Machine-learning estimates, not calculations

With surrogate HSE06, we obtain for the Fe interstitial with Mn at a site normally held by Hf as its nearest neighbour in monoclinic HfO2 a binding energy (positive if they attract) (Mn_Hf(0) + Fe_i(+2) → Mn_Hf–Fe_i(+2)) of 1.4 eV.